Neural-network predictions

crystal & space group & system & theory & remark & result \\
\hline
Cr (110)/Pd-terminated PdCoO$_{2}$ (0001) & - & - & ML-r2SCAN+rVV10 & this method failed a lab check & W$_{sep}$ 5.32 J/m2 \\
amorphous Ga–As–S (11 at.% Ga, 26 at.% As and 63 at.% S) & - & - & ML-r2SCAN+D3 & a learned potential made the glass & ΔE$_{f}$ -0.17 eV per atom \\
monoclinic Cr$_{2}$Na$_{2}$S$_{6}$Si (201) & C2/m & from the bulk band edges & ML-HSE & - & VBM depth below vacuum 6.07 eV \\
rhombohedral Ga$_{3}$In$_{6}$SbSe$_{18}$ & R3m & temperature: 300 & ML-r2SCAN+rVV10 & - & mean κ$_{lat}$ at 300 K with no phonon–isotope scattering (r2SCAN phonon BTE) 0.95 W/m·K \\
triclinic Cl$_{8}$Cs$_{4}$Na$_{8}$O$_{4}$Rb$_{3}$Tl & P-1 & - & ML-r2SCAN+rVV10 & - & effective mass of electrons 1.04 m_e \\
triclinic AgGaGeS$_{4}$ & P1 & S on the Ga site & ML-HSE & further charges may be stable & (-/0) acceptor level above the valence band 1.32 eV \\
single-layer PtTe$_{2}$/Ti (0001) interface & - & - & ML-r2SCAN+rVV10 & - & unrelaxed interfacial cleavage energy 2.27 J/m2 \\
rhombohedral CrS$_{8}$Ti$_{3}$ & R-3m & - & ML-r2SCAN+rVV10 & without LO-TO splitting & highest optical phonon frequency at Γ 373 cm-1 \\
hexagonal CdSe (0001)A/hexagonal MoTe$_{2}$ (0001) interface & - & - & ML-r2SCAN+rVV10 with HSE06 band edges & - & ΔE$_{v}$ (film relative to the substrate) -0.24 eV \\
cubic Ir$_{2}$TaZn (310) & Pm-3n & - & ML-r²SCAN & - & work function Φ 4.57 eV \\
amorphous Al61Hf22Zr17 oxide & - & - & ML-r2SCAN with HSE06's shift & a learned potential made the glass; this method failed a lab check & estimated Tauc gap energy E$_{T}$ 5.58 eV \\
Ba3CaCdSi2N6 & Cc & - & ML-r²SCAN & - & K$_{0}$ 87 GPa \\
amorphous Hf$_{0.52}$Al$_{0.36}$Nb$_{0.12}$O$_{x}$ & - & - & ML-r2SCAN with HSE06's shift & a learned potential made the glass; this method failed a lab check & estimated Tauc gap energy E$_{T}$ 4.45 eV \\
CaMg$_{2}$As$_{2}$ (10-11)/CuScO$_{2}$ (11-20) interface & - & - & ML-r2SCAN+rVV10 with HSE06 band edges & - & ΔE$_{v}$ (film relative to the substrate) 1.61 eV \\
tetragonal N$_{2}$Sn & P4$_{2}$/ncm & - & ML-r²SCAN & - & K$_{0}$ 207 GPa \\
amorphous Hf61Ca24Si15 oxide & - & - & ML-r2SCAN+rVV10 & a learned potential made the glass & mass density 6.93 g/cc \\
tetragonal As$_{2}$Ni$_{2}$Pr (102) & I4/mmm & - & ML-r²SCAN & - & work function Φ 4.23 eV \\
monoclinic Ag$_{3}$Al$_{2}$CaTi$_{3}$ (101) & Pm & - & ML-r²SCAN & - & r2SCAN-calculated adsorption energy E$_{ads}$ for CH$_{3}$ -0.21 eV \\
triclinic H$_{14}$La$_{7}$NNaO$_{9}$P$_{2}$ & P-1 & - & ML-r2SCAN+rVV10 & - & formation energy -1.88 eV per atom \\
monoclinic CsF$_{4}$Mo (011) & P2$_{1}$/c & from the bulk band edges & ML-HSE & - & VBM depth below vacuum 5.10 eV \\
solid solution of cadmium in platinum at a temperature of 650 K & - & - & ML-r²SCAN & - & GB segregation free energy -0.20 eV \\
monoclinic Bi$_{4}$CaIrO$_{12}$Si & C2/c & - & ML-r²SCAN & - & estimated VBM–CBM gap 0.44 eV \\
cubic ordered Zn$_{0.25}$Cd$_{0.75}$O & P-43m & Cd on the Zn site, growth conditions giving the lowest defect formation energy & ML-r2SCAN with HSE06 band edges & further charges may be stable & formation energy with the Fermi level at midgap 0.19 eV \\
amorphous Ga43B31Nb20Y6 oxide & - & - & ML-r2SCAN with HSE06's shift & a learned potential made the glass; this method failed a lab check & estimated Tauc gap energy E$_{T}$ 4.59 eV \\
amorphous Sn82Si18 oxide & - & - & ML-r2SCAN+rVV10 & a learned potential made the glass & mass density 5.78 g/cc \\
NaSbO$_{3}$/La$_{0.5}$Y$_{0.5}$Al$_{0.25}$Sc$_{0.75}$O$_{3}$ interface grown on BiScO$_{3}$(001) & - & - & an ML model of a dielectric-dependent hybrid + spin-orbit coupling & this method failed a lab check & ΔE$_{v}$ (first layer relative to the second layer) -0.52 eV \\
trigonal AsCl$_{6}$MnRb & P312 & - & ML-HSE & - & estimated VBM–CBM gap 4.40 eV \\
rhombohedral CdLi$_{6}$O$_{4}$ & R3m & - & ML-HSE & - & estimated VBM–CBM gap 3.99 eV \\
VNi2 on ZnO(0001) & - & - & ML-r2SCAN with HSE06 band edges & this method failed a lab check & Schottky barrier to the conduction band -0.75 eV \\
amorphous Si–As–Sb–Te–Se (7 at.% Si, 26 at.% As, 26 at.% Sb, 35 at.% Te and 6 at.% Se) & - & - & ML-r2SCAN+D3 & a learned potential made the glass & estimated band gap E$_{g}$ excluding band-tail states 1.10 eV \\
CuZn contact to Si (111) & - & - & ML-r²SCAN & - & areal energy density of the interface 0.86 J/m2 \\
HfF4 & Fdd2 & - & ML-r²SCAN & without LO-TO splitting & highest optical phonon frequency at Γ 650 cm-1 \\